# Surrogate-model predictions for known or invented materials (not first-principles results)

With ML-r²SCAN+rVV10, we obtain for Li2Y2InGaSe6 (space group Cmcm) a hole mass parallel to the c-axis of 0.7 mₑ.
Calculations on ZnZrV2O8 (space group C2/m) with ML-r2SCAN yield an intensity of the strongest infrared line of 4538 km/mol.